{"compound": "BeBa₃Si₂", "space_group": "P2₁/c, no. 14", "method": "ML-DFT-r2SCAN", "distance to the next valence band [eV]": 0.004}
{"compound": "Mo₂WTa₂O₁₄", "space_group": "C2/m, no. 12", "method": "ML-r2SCAN+rVV10", "distance to the next valence band [eV]": 0.003}
{"compound": "RhCr₂AgO₈", "space_group": "C2/m, no. 12", "method": "ML-DFT-r2SCAN", "distance to the next valence band [eV]": 0.331}
{"compound": "Zr₃Rb₆As₂P₄S₁₈", "space_group": "P3̄, no. 147", "method": "ML-r2SCAN+rVV10", "distance to the next valence band [eV]": 0.013}
{"compound": "MnF₆", "space_group": "Imm2, no. 44", "method": "ML-r2SCAN+rVV10", "distance to the next valence band [eV]": 0.059}
{"compound": "ReSr₂LiO₆", "space_group": "P4/m, no. 83", "method": "ML-DFT-r2SCAN", "distance to the next valence band [eV]": 0.004}
{"compound": "ZnK₃FrSb₂", "space_group": "P6₃/mmc, no. 194", "method": "ML-r2SCAN+rVV10", "distance to the next valence band [eV]": 0.000}
{"compound": "TiAs2S8", "space_group": "P-4n2", "method": "ML-r2SCAN+rVV10", "distance to the next valence band [eV]": 0.006}
{"compound": "YAgSrSe₃", "space_group": "P2₁/m, no. 11", "method": "ML-DFT-r2SCAN", "distance to the next valence band [eV]": 0.242}
{"compound": "HfNa₂Br₆", "space_group": "P2₁/c, no. 14", "method": "ML-r2SCAN+rVV10", "distance to the next valence band [eV]": 0.001}
{"compound": "C₂₀H₂₄Br₂Ge₈O₆S₂", "space_group": "P1̄, no. 2", "method": "ML-r2SCAN+rVV10", "distance to the next valence band [eV]": 0.164}
{"compound": "C₁₅H₁₇NO₂", "space_group": "P1̄, no. 2", "method": "ML-r2SCAN+rVV10", "distance to the next valence band [eV]": 0.048}
{"compound": "Ag₂ScLaCa₂Cl₁₂", "space_group": "P1̄, no. 2", "method": "ML-DFT-r2SCAN", "distance to the next valence band [eV]": 0.024}
{"compound": "C₁₅H₁₂AgN₃O₃S", "space_group": "P1̄, no. 2", "method": "ML-DFT-r2SCAN", "distance to the next valence band [eV]": 0.081}
{"compound": "CaAgK₂Br₅", "space_group": "Cmc2₁, no. 36", "method": "ML-r2SCAN+rVV10", "distance to the next valence band [eV]": 0.004}
{"compound": "Bi₂ScSrRb₄Cl₁₅", "space_group": "Ima2, no. 46", "method": "ML-r2SCAN+rVV10", "distance to the next valence band [eV]": 0.178}